Surrogate-model predictions

Task: estimate the ML-estimated HSE06 result for zirconium-site tantalum neighboring hafnium-site tungsten in hafnium zirconium oxide HfZrO4 (No. 7) (ordered alloy).
Answer: binding energy (positive if they attract) (Ta_Zr(+1) + W_Hf(0) → Ta_Zr–W_Hf(+1)) 0.16 eV

Task: estimate the surrogate HSE06 result for zinc-site magnesium neighboring gallium-site manganese in indium gallium zinc oxide InGaZnO4 (No. 10) (ordered alloy).
Answer: binding energy (positive if they attract) (Mg_Zn(0) + Mn_Ga(+2) → Mg_Zn–Mn_Ga(+2)) 0.03 eV